{"compound": "Sn₂PdGa₃Al₄", "space_group": "P321", "method": "ML-DFT-r2SCAN", "interband ε2 (5 eV)": 4.17}
{"compound": "ScAu₄Co₅", "space_group": "P4/mmm", "method": "ML-DFT-r2SCAN", "interband ε2 (5 eV)": 6.76}
{"compound": "La₂NbPt₃Si₄", "space_group": "P4̄m2", "method": "ML-DFT-r2SCAN", "interband ε2 (5 eV)": 8.9}
{"compound": "Ca₂MgPt₇P₃", "space_group": "I4̄m2", "method": "ML-DFT-r2SCAN", "interband ε2 (5 eV)": 6.42}
{"compound": "Sc7VGa2O5", "space_group": "R3m", "method": "ML-DFT-r2SCAN", "interband ε2 (5 eV)": 5.22}
{"compound": "Ba₂AuSb₅", "space_group": "Cmcm", "method": "ML-DFT-r2SCAN", "interband ε2 (5 eV)": 6.18}
{"compound": "Mn₁₀Cr₅Co₃Ge₅Pt₂", "space_group": "P4̄2m", "method": "ML-DFT-r2SCAN", "interband ε2 (5 eV)": 9.2}
{"compound": "Y₃Fe₃Ni₁₆Pt₂", "space_group": "P1̄", "method": "ML-DFT-r2SCAN", "interband ε2 (5 eV)": 6.35}
{"compound": "PtSnTe", "space_group": "Pca2₁", "method": "ML-DFT-r2SCAN", "interband ε2 (5 eV)": 8.6}
{"compound": "Ni₃GeN", "space_group": "Cmcm", "method": "ML-DFT-r2SCAN", "interband ε2 (5 eV)": 9.0}
{"compound": "MgTi3", "space_group": "P-6m2", "method": "ML-DFT-r2SCAN", "interband ε2 (5 eV)": 5.65}
{"compound": "Ir₄ZnN₃", "space_group": "R3̄m", "method": "ML-DFT-r2SCAN", "interband ε2 (5 eV)": 9.1}
{"compound": "Ti₃DyNS", "space_group": "P3̄m1", "method": "ML-DFT-r2SCAN", "interband ε2 (5 eV)": 7.16}
{"compound": "Ni₂CuSe₆", "space_group": "P3̄m1", "method": "ML-DFT-r2SCAN", "interband ε2 (5 eV)": 4.25}
{"compound": "La₂Ni₄BAl", "space_group": "P3̄m1", "method": "ML-DFT-r2SCAN", "interband ε2 (5 eV)": 6.56}
{"compound": "Fe₂ZnIn", "space_group": "Fm3̄m", "method": "ML-DFT-r2SCAN", "interband ε2 (5 eV)": 8.32}
{"compound": "YMg₂Rh₃", "space_group": "P3̄m1", "method": "ML-DFT-r2SCAN", "interband ε2 (5 eV)": 7.78}
{"compound": "ZrRh3B2", "space_group": "P6/mmm", "method": "ML-DFT-r2SCAN", "interband ε2 (5 eV)": 9.1}
{"compound": "SrLa₂Y₄Bi₇Pt", "space_group": "P3̄m1", "method": "ML-DFT-r2SCAN", "interband ε2 (5 eV)": 8.46}
{"compound": "Sr₂ScAu", "space_group": "Amm2", "method": "ML-DFT-r2SCAN", "interband ε2 (5 eV)": 3.73}
{"compound": "Hf₆IrBi₂", "space_group": "P6̄2m", "method": "ML-r2SCAN+rVV10", "interband ε2 (5 eV)": 11.6}
{"compound": "SrYSi₆", "space_group": "P4/mmm", "method": "ML-DFT-r2SCAN", "interband ε2 (5 eV)": 8.31}
{"compound": "Ta₃Zn₃C", "space_group": "Fd3̄m", "method": "ML-DFT-r2SCAN", "interband ε2 (5 eV)": 10.5}
{"compound": "Y₂Pd₂Cu", "space_group": "C2/m", "method": "ML-DFT-r2SCAN", "interband ε2 (5 eV)": 6.29}